formula	symmetry	method	hydrostatic bulk modulus [GPa]
Ag<sub>2</sub>LiInS<sub>4</sub>	I-4	ML-r2SCAN	54